README: all listed values are machine-learned estimates of what the stated method would give and should not be cited as calculations or measurements. Some random noise has been added.

For interstitial Fe at the interface that Si(001) forms with YGe (CrB type) (remark: an idealized interface), the interface segregation energy (lowest-energy interface site minus semiconductor bulk site) expected from surrogate r2SCAN is about -2.1 eV.
Surrogate r2SCAN puts the best-site segregation energy (interface minus semiconductor interior) for N substituting for Si sitting between the Ir film and the Si(111) surface (remark: an idealized interface) at -2.05 eV.
The surrogate r2SCAN prediction for the minimum segregation energy (interface minus semiconductor interior, at the most favourable site) of Ga substituting for Si at the interface of amorphous La0.8Si0.2O1.6 on Si(001) (remark: an idealized interface; a learned potential made the glass) is -0.07 eV.
Estimated dopant segregation energy (best interface site relative to the semiconductor interior, negative if the interface is preferred) for the O interstitial located at the Si(001)/Ti2Cu3 boundary (remark: an idealized interface) (surrogate r2SCAN): -0.7 eV.
Surrogate r2SCAN puts the segregation energy (energy change on moving the dopant from inside the semiconductor to its most stable interface site) for the Mg-on-Si substitution sitting between the ZrSi2 (C49) film and the Si(110) surface (remark: an idealized interface) at -2.7 eV.
According to surrogate r2SCAN, the bulk-to-interface transfer energy (dopant energy at the best interface site minus that in the semiconductor) for an interstitial Li atom at the Ti2In5 (relaxed from COD 7222709)/SiGe(001) interface (remark: an idealized interface) equals about -0.82 eV.
The short answer is that the surrogate r2SCAN solute segregation energy (energy with the dopant at its preferred interface site less that with it in the semiconductor) for TiAl on Si(001) with an interstitial Sc atom at the interface (remark: an idealized interface) is -3.25 eV.
We report the surrogate r2SCAN bulk-to-interface transfer energy (dopant energy at the best interface site minus that in the semiconductor) for a single S atom replacing Si in the interfacial region of Rh3Se8 (relaxed from COD 9008145)/Si(001) (remark: an idealized interface) as -3.41 eV.
